Estimated by a model fitted to DFT

compound & theory & work of separation [J/m2] \\
\hline
Hf₂Si(101) on Rh(110) & ML-predicted r2SCAN+rVV10 & 5.33 \\